Approximate values from a learned model for possibly hypothetical materials:

According to ML-r2SCAN+rVV10, monoclinic ZnTl₄S₈ (space group C2/c) has an effective mass of holes of 1.28 m_0. At the ML-r2SCAN+rVV10 level, monoclinic C₈H₂ClIN₂S₂Te₂ (space group Pc) shows an effective mass of holes of 2.22 m_0. At the ML-r2SCAN+rVV10 level, Li4ScSi2Se6 (space group C2) shows an effective mass of holes of 1.71 m_0. According to ML-r2SCAN+U, rhombohedral Fe₂MnPuO₆ (space group R-3) has an effective mass of holes of 2.79 m_0. At the ML-r2SCAN+U+rVV10 level, monoclinic Cs₄Ti₆VCoCl₂₇ (space group C2) shows an effective mass of holes of 20.6 m_0. According to ML-r²SCAN, Rb4ZnSi2O7 (space group P-1) has an effective mass of holes of 10.8 m_0. At the ML-r²SCAN level, natrochalcite (NaCu₂H₃S₂O₁₀) shows an effective mass of holes of 6.6 m_0. According to ML-r²SCAN, monoclinic Ba₂InVO₆ (space group Cm) has an effective mass of holes of 2.38 m_0. According to ML-r2SCAN+rVV10, triclinic Hf₄H₁₇C₆Br₂N₃ (space group P1) has an effective mass of holes of 3.5 m_0. According to ML-r2SCAN+rVV10, monoclinic C₂H₁₂B₂O₂ (space group P2₁/c) has an effective mass of holes of 6.9 m_0. According to ML-r²SCAN, cubic RbK₂RhH₆ (space group Fm-3m) has an effective mass of holes of 35 m_0. According to ML-r2SCAN+rVV10, trigonal TlSrYCl₆ (space group P-31c) has an effective mass of holes of 1.01 m_0. At the ML-r2SCAN+rVV10 level, monoclinic sodium yttrium chloride (space group P2₁/c) shows an effective mass of holes of 5.1 m_0. At the ML-r2SCAN+U level, triclinic MgMn₅Cu₅Au₂O₁₈ (space group P-1) shows an effective mass of holes of 3.6 m_0. At the ML-r²SCAN level, monoclinic CsWVO₆ (space group P2₁/c) shows an effective mass of holes of 7.8 m_0. At the ML-r2SCAN+rVV10 level, tetragonal AmOF (space group P4/nmm) shows an effective mass of holes of 11.0 m_0.